Machine-learning estimates, not calculations

1. R-3m As(0001) on P4/nmm CuMnAs(001): ML-r2SCAN+rVV10 work of interfacial separation 1.39 J/m^2
2. film of cubic LaRu2(100) on body-centered cubic Nb(100): ML-r2SCAN+rVV10 work of interfacial separation 4.51 J/m^2
3. P63/mcm Zr5Si3(10-10) on P4/mmm FePt(001): ML-r2SCAN+rVV10 work of interfacial separation 4.87 J/m^2
4. R-3m BaSiF6(11-20) on P63mc InN(0001)B: ML-r2SCAN+rVV10 work of interfacial separation 0.7 J/m^2
5. film of cubic HfW2(111) on trigonal SrMg2Sb2(0001): ML-r2SCAN+rVV10 (remark: this method failed a lab check: work of separation) work of interfacial separation 2.69 J/m^2
6. I4/mmm TiAl3(001) on Pnma PdGe(101): ML-r2SCAN+rVV10 work of interfacial separation 2.84 J/m^2
7. film of tetragonal NbRu(101) on β-MoTe2(001): ML-r2SCAN+rVV10 work of interfacial separation 1.76 J/m^2
8. Fm-3m ZrO2(111) on Fm-3m K2Se(111): ML-r2SCAN+rVV10 work of interfacial separation 0.31 J/m^2
9. film of cubic ScS(100) on α-GaF3(10-14): ML-r2SCAN+rVV10 (remark: this method failed a lab check: work of separation) work of interfacial separation 1.73 J/m^2
10. film of bct In(110) on rhombohedral NaLuS2(10-14): ML-r2SCAN+rVV10 (remark: this method failed a lab check: work of separation) work of interfacial separation 0.46 J/m^2
11. film of hexagonal Ru(0001) on NaCl-type TmN(100): ML-r2SCAN+rVV10 (remark: this method failed a lab check: work of separation) work of interfacial separation 2.51 J/m^2
12. Fm-3m HgPo(110) on F-43m GaSb(110): ML-r2SCAN+rVV10 (remark: this method failed a lab check: work of separation) work of interfacial separation 1.02 J/m^2
13. film of monoclinic MoO2(10-1) on tetragonal MnAl(201): ML-r2SCAN+rVV10 work of interfacial separation 2.25 J/m^2
14. C2/m Ga2O3(100) on P-4m2 InGaAs2(001) [zincblende (100)]: ML-r2SCAN+rVV10 work of interfacial separation 0.57 J/m^2
15. P63/mmc NiAs(10-11) on F-43m BeS(110): ML-r2SCAN+rVV10 (remark: this method failed a lab check: work of separation) work of interfacial separation 0.77 J/m^2
16. film of body-centered cubic Nb(110) on L21 Co2MnGe(110): ML-r2SCAN+rVV10 work of interfacial separation 4.52 J/m^2
17. film of B1 MgO(100) on tetragonal Ba2SnO4(001): ML-r2SCAN+rVV10 work of interfacial separation 0.79 J/m^2
18. film of orthorhombic YGe3(010) on monoclinic Ba2TiO4(001): ML-r2SCAN+rVV10 (remark: this method failed a lab check: work of separation) work of interfacial separation 0.92 J/m^2
19. film of face-centered cubic Pb(100) on cubic Ir(110): ML-r2SCAN+rVV10 work of interfacial separation 3.04 J/m^2
20. Cmcm SrSn(010) on P-3m1 SnSe2(0001): ML-r2SCAN+rVV10 (remark: this method failed a lab check: work of separation) work of interfacial separation 1.07 J/m^2
21. Cmcm CaSO4(010) on Fd-3m Y2Ti2O7(100): ML-r2SCAN+rVV10 work of interfacial separation 0.96 J/m^2
22. film of TiAl3-type NbGa3(001) on monoclinic BiVO4(010): ML-r2SCAN+rVV10 (remark: this method failed a lab check: work of separation) work of interfacial separation 1.38 J/m^2
23. film of orthorhombic CaAg(001) on trigonal Ta2C(01-11): ML-r2SCAN+rVV10 work of interfacial separation 2.24 J/m^2
24. Fd-3m YRh2(110) on F-43m BN(100): ML-r2SCAN+rVV10 (remark: this method failed a lab check: work of separation) work of interfacial separation 3.47 J/m^2